ML estimates for real and hypothetical materials (not first-principles results)

According to ML-r2SCAN+rVV10, InZn4Al5P2N12 (P-1, no. 2) has a valence-band hole effective mass of 1.87 mₑ. According to ML-r2SCAN+rVV10, Ca3In6Se8O4 (R-3m) has a valence-band hole effective mass of 1.18 mₑ. According to ML-r²SCAN, Bi6NiO20As4 (P212121, no. 19) has a valence-band hole effective mass of 12.1 mₑ. According to ML-r2SCAN+rVV10, LaInS3 (Cmc21, no. 36) has a valence-band hole effective mass of 1.20 mₑ.